Crystal, Space group, Method, Onset of direct absorption at 1 per μm [eV]
LaAl2BO6, "C2/c, #15", ML-r2SCAN shifted to the HSE06 gap, 6.63
NaBaCe2(SeO3)4F, "P63/mmc, #194", ML-r2SCAN+U shifted to the HSE06 gap, 4.99
Li3TcF7, Cm, ML-r2SCAN+rVV10 shifted to the HSE06 gap, 4.58
Ga2Te3, "C2/m, #12", ML-r2SCAN+rVV10 shifted to the HSE06 gap, 1.33
Ca2YInO6, "R-3, #148", ML-r2SCAN shifted to the HSE06 gap, 3.88
MnInF3, "P-1, #2", ML-r2SCAN+U+rVV10 shifted to the HSE06 gap, 2.48
Na2MnF6, "P-3, #147", ML-r2SCAN+U shifted to the HSE06 gap, 5.47
Ca5HgSe6, C2/m, ML-r2SCAN+rVV10 shifted to the HSE06 gap, 2.52
K2CuF5, P4/mmm, ML-r2SCAN shifted to the HSE06 gap, 3.87
Na2Cr2CeSe6, C2/m, ML-r2SCAN shifted to the HSE06 gap, 1.75
KGdBeF6, "P21/m, #11", ML-r2SCAN shifted to the HSE06 gap, 9.43
Ca5CdSe6, "C2/m, #12", ML-r2SCAN+rVV10 shifted to the HSE06 gap, 3.29
B5P3Se2S, Pmm2, ML-r2SCAN shifted to the HSE06 gap, 3.59
CaV2SeO8, "C2/m, #12", ML-r2SCAN shifted to the HSE06 gap, 3.30
MnCu5H6IrS4, "Pnnm, #58", ML-r2SCAN+rVV10 shifted to the HSE06 gap, 2.11
CsScS2, "R-3m, #166", ML-r2SCAN+rVV10 shifted to the HSE06 gap, 3.37
HgMnSiO6, "P312, #149", ML-r2SCAN+U shifted to the HSE06 gap, 2.43
CuInI2Cl2, "P1, #1", ML-r2SCAN+rVV10 shifted to the HSE06 gap, 2.71
Sr4RuSn3O12, I4/mmm, ML-r2SCAN+U shifted to the HSE06 gap, 2.50
NaBF4, Pnma, ML-r2SCAN shifted to the HSE06 gap, 9.88
C14H6BiClN2O4, "P-1, #2", ML-r2SCAN+rVV10 shifted to the HSE06 gap, 3.24
C8H24Br4P2Pb, "Cmc21, #36", ML-r2SCAN+rVV10 shifted to the HSE06 gap, 3.56
Ag2PdF6, "P-31m, #162", ML-r2SCAN shifted to the HSE06 gap, 2.48
CsPb2ScBr8, P-1, ML-r2SCAN+rVV10 shifted to the HSE06 gap, 4.11
CsK2MnCl5, "I4/mcm, #140", ML-r2SCAN+U+rVV10 shifted to the HSE06 gap, 5.71
AgLaIn2Cl6, Cmce, ML-r2SCAN+rVV10 shifted to the HSE06 gap, 4.00
MnAgBiF6, "P42nm, #102", ML-r2SCAN shifted to the HSE06 gap, 4.56
Cs4Th3Tl2I18, C2/c, ML-r2SCAN+rVV10 shifted to the HSE06 gap, 3.32
Hg2F7, "C2/m, #12", ML-r2SCAN+U shifted to the HSE06 gap, 1.59
Ag2MgSnTe3S, "Cm, #8", ML-r2SCAN shifted to the HSE06 gap with spin–orbit coupling, 0.85
Fr2Pt3Se4, "Fmmm, #69", ML-r2SCAN+rVV10 shifted to the HSE06 gap, 2.33
Li2Cu2NpS4, "C2/m, #12", ML-r2SCAN shifted to the HSE06 gap, 1.90